CsK2AgO2 (I4/mmm) | ML-HSE06 | static k value 9
bilayer Ir2S | ML-r²SCAN+rVV10 (remark: this method failed a lab check) | work of separation W_sep 0.49 J m⁻²